Machine-learning estimates, not calculations

With surrogate r²SCAN+rVV10, we obtain for Tl(0001) on Y-ended YB2(11−21) (aluminium diboride structure) (remark: this method has passed no lab check, and failed one on pairs that react) an interface separation energy of 1.33 J/m2.

Calculations on Nb2AlC (0001) [P63/mmc] on W2C (010) [Pbcn] with surrogate r²SCAN+rVV10 yield a work of separation per unit area of 5.55 J/m2.